Properties predicted by machine learning for known or invented materials (not first-principles results):

| compound | space group | method | remark | result |
|---|---|---|---|---|
| P63mc CdSe(10-10) on P-3m1 La2O3(0001) | - | ML-r2SCAN+rVV10 with HSE06 band edges | - | valence band offset of CdSe with respect to La2O3 1.0 eV |
| Ba2SrLuP3 | R-3, #148 | ML-r2SCAN and r2SCAN+rVV10 | - | low-frequency dielectric constant 17 |
| β-Al1.25In0.5Ga0.25O3/β-Al0.5Ga1.5O3 heterostructure on a (001) β-Al0.5In0.5GaO3 substrate | - | an ML model of a dielectric-dependent hybrid+SOC | this method failed a lab check | conduction band offset of β-Al0.5Ga1.5O3 with respect to β-Al1.25In0.5Ga0.25O3 -0.2 eV |
| CdSe/AlP0.25Sb0.75 on CdTe(001) | - | ML-HSE06+SOC | this method failed a lab check | conduction band offset of AlP0.25Sb0.75 with respect to CdSe 0.7 eV |